This document contains no calculations or measurements, only machine-learned estimates of what each named method would give. Some random noise has been added.

Our estimated r2SCAN+rVV10 estimate of the relaxed separation energy per unit area for Pt(001) deposited over 12.0 Zr atoms per square nanometre on Hf-ended SrHfO3(010) (orthorhombic perovskite structure) (remark: this method failed a lab check: a work of adhesion's change between two substrates) is 2.1 J/m².
Estimated r2SCAN predicts the segregation energy (final minus initial energy as the dopant leaves the semiconductor interior for the best interface site) for one Au atom in an interstitial position at the interface between Os (hcp) and Ge(111) (remark: an idealized interface) to be -1.5 eV.
The pair binding energy (neutral charge states, negative if unbound) that estimated HSE06 assigns to F at a site normally held by O and one Pt atom in an interstitial position side by side in rock-salt MgO is 1.58 eV.
Q: What is the estimated HSE06 binding energy (neutral pair relative to its separate neutral parts, positive if bound) for a single vanadium atom replacing Al next to substitutional Fe on the Al site in AlAs (F-43m)? A: 0.9 eV.
The table lists the estimated r2SCAN+rVV10 relaxed work of separation (cost per unit area of detaching the film, with the impurity on the more favourable face) for TiN(001) deposited over 4.9e14 O atoms per square centimetre on rhombohedral perovskite-type LaAlO3(11-20) (remark: this method failed a lab check: a work of adhesion's change between two substrates) as 2.6 J/m2.
For reference, the estimated r2SCAN segregation energy (negative when the best interface site is more stable than a site inside the semiconductor) for In occupying one Si site at the interface of amorphous Dy2O3 on SiGe(001) (remark: an idealized interface; a learned potential made the glass) is about 0.0 eV.
The estimated r2SCAN value of the relaxed work of separation (cost per unit area of detaching the film, with the impurity on the more favourable face) for the CuAu(101)/WO2(100) (tugarinovite structure) interface after the addition of H at an areal density of 12.3 nm^-2 (remark: not checked against measurements) is 0.5 J/m².
Estimated r2SCAN bulk-to-interface transfer energy (dopant energy at the best interface site minus that in the semiconductor) for one Sb atom in place of a host Si atom at the Si(110) face beneath a layer of Be (hcp) (remark: an idealized interface): about -0.43 eV.
The predicted segregation energy (energy change on moving the dopant from inside the semiconductor to its most stable interface site) for the Mg (hcp)/Si(110) interface with an interstitial Au atom (remark: an idealized interface), using estimated r2SCAN, is -3.56 eV.
Our estimated HSE06 estimate of the pair binding energy for substitutional Y on the Si site with La substituting for Ge as its nearest neighbour in SiGe (remark: all defects neutral) is 2.6 eV.
Note on Sn(100) deposited over 1.17 ML of S on α-MoB-type MoB(110) (remark: not checked against measurements): interfacial work of separation (both surfaces relaxed, impurity retained by the one that binds it more strongly) with estimated r2SCAN is 1.0 J/m2.
